ML estimates for possibly hypothetical materials (not first-principles results).

ML-HSE gives N2 Se1 Zr2 [No. 194] an electronic permittivity of 9.
ML-r²SCAN and r²SCAN+rVV10 predicts that Mg2 Te3 Zn1 [No. 160] has an electronic permittivity of 5.8.